# Neural-network predictions for possibly hypothetical materials

Calculations on a-Ga<sub>28.7</sub>La<sub>7</sub>Nb<sub>3.1</sub>O<sub>61.2</sub> with ML-r2SCAN with HSE06's shift (remark: a learned potential made the glass; this method failed a lab check) yield an estimated E<sub>Tauc</sub> of 4.31 eV.

Calculations on amorphous Hf74Zr14Mg12 oxide with ML-r2SCAN with HSE06's shift (remark: a learned potential made the glass; this method failed a lab check) yield an estimated E<sub>Tauc</sub> of 5.41 eV.